Crystal, Symmetry, Functional, Remark, Result
tetragonal KSr5Cu9Sn2, I4/mmm, ML-r2SCAN, -, bulk modulus 34.0 GPa
monoclinic LaPd6(100) surface, P2_1/m, ML-RPBE, -, ΔE_CO* (RPBE) -1.55 eV
BaZnOS(110)/TiO2(100) [P4_2/mnm] heterojunction, -, ML-r2SCAN+rVV10 with HSE06 band edges, -, hole barrier from BaZnOS into TiO2 1.95 eV
non-crystalline 84.5ZrO2·7Ta2O5·8.6SiO2, -, ML-r2SCAN+rVV10, a learned potential made the glass, density (d) 5.67 g/cm³